Estimated by a model fitted to DFT

ML-estimated HSE06 hybrid DFT run on AlN, complex formed by substitutional As on the N site and substitutional Mg on the Al site (As_{N}–Mg_{Al}) (remark: shallow levels aren't counted) finished: (0/−) charge transition level above the VBM = 2.27 eV
ML-predicted HSE06 hybrid DFT run on Si, complex formed by Se on a lattice site and an interstitial Na atom (Se_{Si}–Naᵢ) finished: E_b (positive = bound) for Se_{Si} (q = 0) + Naᵢ (q = +1) -> (Se_{Si}–Naᵢ) (q = +1) = 0.48 eV